At the ML-r2SCAN+U+rVV10 level, YCuO3 [No. 62] shows a predicted band gap of 0.6 eV. According to ML-r2SCAN+U+rVV10, a (101) slab of copper metasilicate (CuSiO3) [No. 11] has an ionisation energy of 7.2 eV. According to ML-r2SCAN meta-GGA, melt-quenched amorphous Si0.65P0.2Zr0.15O2.1 (remark: a learned potential made the glass) has a total dielectric constant (electronic + ionic) of 5.1. At the ML-r2SCAN meta-GGA level, ReY/a-SiO2 (remark: a learned potential made the glass; this method failed a lab check) shows an effective gate work function φm,eff of 3.1 eV. At the ML-r2SCAN meta-GGA level, Na3Ca2US6 [No. 12] shows a me* of 8 mₑ. At the ML-r2SCAN+U level, KBaTi2P4O17 [C2/c] shows a formation enthalpy of -2.7 eV atom⁻¹. At the ML-r2SCAN+rVV10 with HSE06 band edges level, Im-3m Fe(100) on P-6m2 InSe(0001) (remark: this method failed a lab check) shows a Schottky barrier height for electrons of 0.6 eV. At the ML-r2SCANh level, TaBrCl2O [C2/c] shows a predicted band gap of 3.7 eV. According to ML-r2SCAN+rVV10, an Ag3SiTe4(102) slab [No. 121] has a workfunction of 5.3 eV. At the ML-r2SCAN on a learned potential's paths level, Y migration by the interstitial mechanism in YCu2Ge2 [I4/mmm] (path: the easiest) shows a migration energy of 1.2 eV. At the ML-r2SCAN meta-GGA level, the LaIr5/diamond(110) contact shows a γ_int of 3.7 J m-2. At the ML-r2SCAN meta-GGA level, SrCa2(O2)3 [No. 15] shows a me* of 1.6 mₑ.